Crystal  Space group  System  Functional  Remark  Result
non-crystalline Sr$_{49}$O$_8$H$_{43}$ (2.170 g/cc)  -  -  ML-r2SCAN meta-GGA  a learned potential made the glass  static dielectric constant ε$_0$ 12.2
CdAsTe$_3$ bilayer  -  -  ML-r²SCAN+rVV10  this method failed a lab check  interfacial work of separation 0.313 J/m^2
KAgMgSnS4  P31  (10-11) surface  ML-r2SCAN meta-GGA  -  surface energy per unit area 0.42 J/m^2
Ag2CdSnSeS3  Cm  N on Se's site  ML-r²SCAN+rVV10 with HSE06 band edges  further charges may be stable  (-1/0) charge transition level above the VBM 0.56 eV
Mo2WSe6  Cmcm  neutral Se vacancy, Se-rich  ML-r²SCAN+rVV10  -  formation enthalpy 3.02 eV
K4GaReI12  Pm  -  ML-r²SCAN and r²SCAN+rVV10  -  ε$_s$ 8.0
SrGe$_{28}$S$_8$O$_{21}$  P2$_1$/c  -  ML-r²SCAN+rVV10  -  orientation-averaged linear expansion coefficient α(300 K) 9.5 ×10⁻⁶ K⁻¹
V5Pd  Cmmm  (010) surface  ML-r2SCAN meta-GGA  -  surface energy per unit area 2.40 J/m^2
Zr$_3$O$_7$  C2/m  at 300 K  ML-r2SCAN meta-GGA  -  isotope-pure lattice thermal conductivity (LTC) 7.3 W/m-K
non-crystalline Si$_{0.84}$Sc$_{0.11}$La$_{0.05}$O$_{1.444}$N$_{0.317}$  -  -  ML-r2SCAN meta-GGA  a learned potential made the glass  energy of formation (E$_{form}$) -2.63 eV/atom
amorphous Mg22Si18Sb15Se45  -  -  ML-r²SCAN+rVV10  a learned potential made the glass  dens. 3.97 g cm⁻³
Ca$_3$Hf$_3$ThO$_{11}$  P4/nbm  -  ML-r2SCAN meta-GGA  -  ε$_s$ 31.1
FePdZn$_4$  P$\bar{3}$  -  ML-r2SCAN meta-GGA  -  G-modulus 37.5 GPa
Ba$_8$CoTa$_6$O$_{24}$  P$\bar{3}$m1  -  ML-r²SCAN+U  -  ΔE$_f$ -3.32 eV/atom
ZnCu$_3$O$_4$ (10$\bar{1}$1)  P$\bar{6}$2c  -  ML-RPBE  -  E$_{ads}$(N) from RPBE 1.92 eV
amorphous SiO$_2$/HfO$_2$ gate stack with 75% B–25% Lu oxide dipole layer  -  -  ML-r2SCAN meta-GGA  a learned potential made the glass; this method failed a lab check; the HfO2 is largely crystalline  ΔV$_{th}$ -0.185 V
TbDyTa$_{28}$Ru$_7$C$_{18}$  Pmmm  -  ML-r2SCAN meta-GGA  4f levels left out  estimated bandgap 0.00 eV
Be$_{12}$Sb$_4$O$_{21}$  Imm2  Al interstitial defect  an ML model of the study of a defect (r²SCAN, against HSE06's band edges)  further charges may be stable  defect formation energy at mid-gap under the most favorable growth conditions 3.79 eV
P6/mmm NbAu$_2$(11$\bar{2}$0) deposited on I4/m CsAgO(110)  -  -  ML-r²SCAN+rVV10  this method failed a lab check  separation work 1.40 J/m^2
La$_8$Cu$_2$In  C2/m  -  ML-r2SCAN meta-GGA  -  unscreened plasma frequency 2.31 eV
C5H2Br2S3  P21/c  -  ML-HSE06 hybrid DFT  -  estimated bandgap 3.25 eV
Fm$\bar{3}$m Xe(100) deposited on I4/mmm OsAl$_2$(001)  -  -  ML-r²SCAN+rVV10  this method failed a lab check  separation work 0.12 J/m^2
Bi$_2$Te$_2$S bilayer  -  -  ML-r²SCAN+rVV10  this method failed a lab check  interfacial work of separation 0.289 J/m^2
Ag$_2$Ti$_4$O$_9$  C2/m  H interstitial defect  ML-HSE06 hybrid DFT  further charges may be stable  (0/+1) charge transition level above the VBM 2.53 eV
Ca$_6$Lu$_8$Sc$_6$Be$_6$O$_{33}$  P$\bar{1}$  -  ML-DD-r²SCANH with spin-orbit coupling  -  estimated bandgap 6.90 eV
NiGaGe  R$\bar{3}$m  -  ML-r²SCAN, quasi-harmonic to first order  -  average linear CTE at 300 K (r2SCAN) 14.4 ×10⁻⁶ K⁻¹
monolayer α-In2Se3 (octahedral In down) on Nb(110)  -  -  ML-r²SCAN+rVV10  -  unrelaxed work of separation W$_{sep}$ 5.91 J/m^2
TiAl(101) coating on MgTiO$_3$(10$\bar{1}$4)  -  -  ML-r²SCAN+rVV10  this method failed a lab check  ideal work of separation (W$_{sep}$) 1.66 J/m^2
Mn2P  P-62m  neutral Mn vacancy, Mn-rich  ML-r2SCAN meta-GGA  -  formation enthalpy 0.89 eV
Fe$_6$TaNbSe$_8$  F$\bar{4}$3m  Fe-site Ca  ML-r²SCAN with HSE06 band edges  further charges may be stable  (0/+1) charge transition level above the VBM 1.05 eV
Mo3Sb  Pm-3n  (110) surface  ML-r2SCAN meta-GGA  -  work function 4.43 eV
Sc$_2$Pt$_4$Ga$_3$  Cmce  -  ML-r2SCAN meta-GGA  -  ρ(300 K) 71 μΩ cm